Machine-learning estimates, not calculations

{"compound": "zircon, ZrSiO4", "system": "extra Li atom between lattice sites and substitutional Al on the Zr site side by side", "method": "ML-HSE06", "binding energy for Al_Zr(-1) + Li_i(+1) → Al_Zr–Li_i(0) [eV]": 0.92}
{"compound": "beta-Ga2O3", "space_group": "C2/m", "system": "Zn occupying one Ga site as a nearest neighbour of the In_Ga substitutional defect", "method": "ML-estimated HSE06", "binding energy for In_Ga(0) + Zn_Ga(0) → In_Ga–Zn_Ga(0) [eV]": 0.03}
{"compound": "alpha-Al2O3", "system": "C_O-Cl_i complex", "method": "ML-estimated HSE06", "binding energy with the Fermi level at mid-gap [eV]": 2.1}
{"compound": "4H-SiC", "system": "Se at a site normally held by C next to Ag occupying one Si site", "method": "ML-estimated HSE06", "remark": "shallow levels aren't counted", "charge transition level (0/-1) below the conduction band minimum [eV]": 1.42}
{"compound": "polar orthorhombic HfO2", "system": "nearest-neighbor pair of W on the Hf site and Mg replacing a Hf atom", "method": "surrogate HSE06", "remark": "shallow levels aren't counted", "transition level above valence band (-3/-5) [eV]": 5.45}
{"compound": "zinc blende Si0.5Ge0.5", "space_group": "No. 216", "system": "vanadium in an interstitial position next to a Mg atom occupying a Si lattice site, ordered alloy", "method": "ML-predicted HSE06", "binding energy Eb for (Mg_Si–vanadium_i)^• formed from Mg_Si′ + vanadium_i^•• (energy cost of separating the pair) [eV]": 1.46}
{"compound": "monoclinic ZrO2", "system": "interstitially diffusing Ti in charge state +3", "method": "ML-predicted r2SCAN", "migration barrier [eV]": 2.41}
{"compound": "GaSb", "system": "Be in interstitial configuration with charge +2, zinc-blende", "method": "ML-predicted r2SCAN", "kinetic barrier to long-range diffusion [eV]": 0.57}